ML-r2SCAN+rVV10 shifted to the HSE06 gap gives VMo2S2Br3 in P-1 an optical birefringence (λ → ∞) of 0.36.

ML-r2SCAN+U+rVV10 shifted to the HSE06 gap gives AsCrO5 in P2_1/c an optical birefringence (λ → ∞) of 0.159.

ML-r2SCAN+rVV10 shifted to the HSE06 gap gives CdCl6Cs2Cu2 in C2/m an optical birefringence (λ → ∞) of 0.071.

ML-r2SCAN+U shifted to the HSE06 gap predicts that V2Mo3BrClF in P21/m has an optical birefringence (λ → ∞) of 0.79.

ML-r2SCAN+U shifted to the HSE06 gap gives AtCoO6Ra in P312 an optical birefringence (λ → ∞) of 0.236.

ML-r2SCAN shifted to the HSE06 gap gives AsCa8P7Sr4 in Pmn2_1 an optical birefringence (λ → ∞) of 0.0269.

ML-r2SCAN+U shifted to the HSE06 gap predicts that KAg4FeO4 in I4/mcm has an optical birefringence (λ → ∞) of 0.041.

ML-r2SCAN+rVV10 shifted to the HSE06 gap predicts that CH10RbFN2O6P2 in Cmcm has an optical birefringence (λ → ∞) of 0.0252.